Learned estimates of DFT results for real and hypothetical materials (not calculations):

When the (11-21) surface of Na2Mo4O13 [P-3] is calculated with ML-r2SCAN, the ionization potential (IP) is 7.94 eV.

When a (101̄0)-oriented surface of NiGeO₃ [No. 194] is calculated with ML-r2SCAN, the ionization potential (IP) is 5.88 eV.

When a (100)-oriented surface of Y₄SbO₄Cl [No. 12] is calculated with ML-r2SCAN, the ionization potential (IP) is 3.05 eV.

When the (21-30) surface of Cs2Ga2SeS3O16 [P-3] is calculated with ML-r2SCAN, the ionization potential (IP) is 7.10 eV.

When the (110) surface of BaAcPHO2 [Cm] is calculated with ML-r2SCAN+U+rVV10, the ionization potential (IP) is 3.41 eV.

We ran ML-r2SCAN on a (0001)-oriented surface of RbSbTeO₆ [No. 163] and found that its ionization potential (IP) is 5.46 eV.

We ran ML-r2SCAN+rVV10 on the (01-11) surface of Lu2O3 [P-3m1] and found that its ionization potential (IP) is 5.87 eV.

We ran ML-r2SCAN+rVV10 on a (112̄0)-oriented surface of Cs₈AuTl₅In₆ [No. 167] and found that its ionization potential (IP) is 2.28 eV.

We ran ML-r2SCAN on a (131)-oriented surface of Y₂HPO₂ [No. 63] and found that its ionization potential (IP) is 3.88 eV.

We ran ML-r2SCAN on a (310)-oriented surface of Li₂MgCl₄ [No. 227] and found that its ionization potential (IP) is 7.63 eV.

We ran ML-r2SCAN on a (010)-oriented surface of CsAlW₂O₈ [No. 15] and found that its ionization potential (IP) is 7.22 eV.

We ran ML-r2SCAN+rVV10 on a (001)-oriented surface of ZnAt₂ [No. 137] and found that its ionization potential (IP) is 5.89 eV.

When a (111̄)-oriented surface of Be₃Cd₂S₅ [No. 5] is calculated with ML-r2SCAN+rVV10, the ionization potential (IP) is 6.56 eV.

When a (101)-oriented surface of Na₆WN₄ [No. 137] is calculated with ML-r2SCAN, the ionization potential (IP) is 2.44 eV.

When a (001)-oriented surface of Se₅S [No. 15] is calculated with ML-r2SCAN+rVV10, the ionization potential (IP) is 5.29 eV.

When the (011) surface of Sr3Mg6Sn2GeSe12 [C2221] is calculated with ML-r2SCAN+rVV10, the ionization potential (IP) is 4.84 eV.

We ran ML-r2SCAN+rVV10 on a (101)-oriented surface of Cs₂Cu₂MnCl₃Br₃ [No. 11] and found that its ionization potential (IP) is 4.36 eV.

We ran ML-r2SCAN on the (001) surface of MgBe2O3 [Imm2] and found that its ionization potential (IP) is 6.33 eV.

We ran ML-r2SCAN+rVV10 on a (331)-oriented surface of Cs₂AgLaCl₆ [No. 225] and found that its ionization potential (IP) is 6.36 eV.

We ran ML-r2SCAN on a (010)-oriented surface of YSeF [No. 63] and found that its ionization potential (IP) is 5.56 eV.

We ran ML-r2SCAN on the (110) surface of Al2W3N6 [Cmcm] and found that its ionization potential (IP) is 4.18 eV.

When a (21̄1)-oriented surface of C₆H₆N₄O₂ [No. 2] is calculated with ML-r2SCAN, the ionization potential (IP) is 6.03 eV.

We ran ML-r2SCAN+rVV10 on a (101̄1)-oriented surface of Sr₂NI [No. 166] and found that its ionization potential (IP) is 4.05 eV.

We ran ML-r2SCAN on a (0001)-oriented surface of Na₃Be₂ZnP₃ [No. 189] and found that its ionization potential (IP) is 1.78 eV.